Y2Fe3Ni [R-3m], (0001) slab; ML-r2SCAN; specific surface energy 1.59 J/m2
BaSc26In9Rh2 [Fmm2]; ML-r2SCAN; unscreened plasma frequency 1.33 eV
F-43m GaP(110) on R-3m BaSiF6(11-20); ML-r²SCAN+rVV10 with HSE06 band edges; VBO (film − the substrate) 5.37 eV
Bi3Sb2Se [P-3m1], (0001) slab; ML-r2SCAN; specific surface energy 0.15 J/m2
C13H14CuTe4O2Se [P-1]; ML-r²SCAN+rVV10; hole effective mass 4.0 m_e
CaCu4O3 [Pmma]; ML-HSE06; electronic part of the relative permittivity (ε_el) 5.23
HBrN2O2 [P-1]; ML-r²SCAN and r²SCAN+rVV10; electronic part of the relative permittivity (ε_el) 3.22
GeH2F2 [P21]; ML-r²SCAN+rVV10; electron band mass 1.04 m_e